Estimated by a model fitted to DFT

crystal & symmetry & case & functional & remark & result \\
\hline
bixbyite In2O3 & Ia-3 & Fe on In's site next to Ge on In's site & estimated HSE06 & - & pairing energy (> 0 is attractive) for Fe$_{\mathrm{In}}^{0}$ + Ge$_{\mathrm{In}}^{1+}$ → (Fe$_{\mathrm{In}}$–Ge$_{\mathrm{In}}$)$^{1+}$ 0.02 eV \\
β-Ga$_2$O$_3$ & C2/m & F-Ba pair (F$_{\mathrm{O}}$–Ba$_{\mathrm{Ga}}$) & surrogate HSE06 & - & pairing energy (> 0 is attractive) for Ba$_{\mathrm{Ga}}^{1+}$ + F$_{\mathrm{O}}^{1+}$ → (Ba$_{\mathrm{Ga}}$–F$_{\mathrm{O}}$)$^{2+}$ 0.42 eV \\
AlN & - & S-C pair (S$_{\mathrm{N}}$–C$_{\mathrm{Al}}$) & ML-HSE06 & - & pairing energy (> 0 is attractive) for C$_{\mathrm{Al}}^{3-}$ + S$_{\mathrm{N}}^{1+}$ → (C$_{\mathrm{Al}}$–S$_{\mathrm{N}}$)$^{2-}$ 3.73 eV \\
baddeleyite (ZrO$_2$) & - & C-Y pair (C$_{\mathrm{i}}$–Y$_{\mathrm{Zr}}$) & ML-predicted HSE06 & - & pairing energy (> 0 is attractive) for neutral pair from neutral constituents 3.11 eV \\
4H-SiC & - & N-Sc pair (N$_{\mathrm{i}}$–Sc$_{\mathrm{Si}}$) & ML-predicted HSE06 & shallow levels aren't counted & (1+/0) donor level above the valence band 0.62 eV \\
Si & - & Ni-Ni pair (Ni$_{\mathrm{i}}$–Ni$_{\mathrm{i}}$) & ML-estimated HSE06 & - & pairing energy (> 0 is attractive) for Ni$_{\mathrm{i}}^{0}$ + Ni$_{\mathrm{i}}^{0}$ → (Ni$_{\mathrm{i}}$–Ni$_{\mathrm{i}}$)$^{0}$ 0.12 eV \\
BN & P6$_3$/mmc & Pd interstitial migration, hexagonal, 1+ charge state & estimated HSE06 & - & migration barrier 0.2 eV \\
theta-Al$_2$O$_3$ & - & Cl-Zn pair (Cl$_{\mathrm{i}}$–Zn$_{\mathrm{Al}}$) & surrogate HSE06 & shallow levels aren't counted & (0/1−) acceptor level above the valence band 3.04 eV \\